ML estimates for real and hypothetical materials (not calculations):

[ML-r²SCAN+rVV10 with HSE06 band edges] Mg₃Sb₂(0001)/Sr₃P₂O₈(0001) junction: valence offset (film less substrate) = 4.7 eV
[ML-r2SCAN meta-GGA] Sc3InGa6N10 (P21), at 300 K: isotopically pure lattice thermal conductivity = 38 W/(m K)
[ML-r²SCAN+rVV10] amorphous Si₀.₈₅Mg₀.₀₈B₀.₀₇O₁.₄₆₆N₀.₂₇₉ (remark: a learned potential made the glass): Young's modulus = 87 GPa
[ML-HSE06 hybrid DFT] (101̄1)-oriented W₃Sb₂O₁₂ surface (R32), from the bulk band edges: ionization potential = 8.1 eV
[ML-r2SCAN meta-GGA] ordered Sc₀.₈₇₅Al₀.₂₅In₀.₈₇₅AsN (F4̄3m): estimated band gap = 0.3 eV
[ML-r²SCAN+rVV10] C₁₈H₁₆Cl₂N₂O₂ (P1̄): hole mass = 8 m_e
[ML-HSE06 hybrid DFT] (013)-oriented FeLaO₃ surface (Pnma), from the bulk band edges: ionization potential = 6.4 eV
[ML-r²SCAN with HSE06 band edges] Ti3Pt on Ga2AsP(001) (remark: this method failed a lab check): electron barrier = 0.9 eV
[ML-HSE06+SOC] InAs/In₀.₈₁₂₅Al₀.₁₈₇₅As₀.₅P₀.₅ heterojunction (substrate: InP(001)) (remark: this method failed a lab check): hole barrier from the first layer into the second = 0.4 eV
[ML-r2SCAN meta-GGA] Co₂MgSrGe₂ (P3̄m1): shear modulus = 50 GPa
[ML-RPBE] KCuCdTe2 (I-4m2), (110) surface: adsorption energy of H by RPBE = 1.2 eV
[ML-r²SCAN+rVV10 with HSE06 band edges] P63/mmc MoSe2(0001) on F-43m AlSb(110): valence offset (film less substrate) = -0.3 eV
[ML-r2SCAN meta-GGA] Ga₃CuO₆ (R3̄): static dielectric constant = 17
[ML-r²SCAN+rVV10] Ir₂Si(100)/NbGa₃(101) interface (remark: this method failed a lab check): work of separation = 4.6 J/m²
[ML-r²SCAN+rVV10] Ta(110) contact to WSi₂N₄ monolayer: unrelaxed work of separation = 0.3 J/m²
[ML-r²SCAN+rVV10] Sr3Cl2F4 (P2/m), (100) surface: surface energy = 0.5 J/m2